Estimates, from a fitted model

Columns: ML-estimated work function [eV]; ML-estimated modulus of rigidity [GPa]; ML-estimated incompressibility [GPa]; ML-estimated Debye temperature [K]; ML-estimated highest Γ-point phonon frequency [cm^-1]
SrCa3O | 2.9 15.9 31.2 268 230
La0.18Sr0.82B6 | 2.7 122 162 814 1200
Fe0.08In0.92H9C3 | 4.6 5.7 10.2 245 3100
MnGa7Fe6 | 4.3 55 132 364 300
Na2Mg | 2.8 4.75 11.9 216 210
V0.87Mo0.13O2 | 5.3 63 138 542 870
LaAsSe | 4.0 40.0 75 278 220
HoSbSe4 | 5.1 19.2 45.2 193 240
La1.58Sr1.42Mn2O7 | 3.9 72 136 450 640
Zn1.8Sn0.2N2 | 4.8 71 151 478 730
Y3Sc2Cr3O12 | 4.3 97 183 606 730
SnB2PbO5 | 4.6 29.9 52 295 1300
SnAs2Se4 | 5.3 21.5 37.4 211 240
Ti0.8Zr0.2 | 4.0 38.2 98 321 230
P3O4 | 5.0 12.6 15.1 301 1200
Fe0.8Ir0.2Si2 [Fm-3m] | 4.9 98 180 594 480